Properties predicted by machine learning for materials that may not exist

gurimite (Ba3V2O8), Sr incorporated on the Ba sublattice (Sr_Ba)
functional: ML-DFT-HSE06
remark: further charges may be stable
transition level above valence band (0/-1): 5.1 eV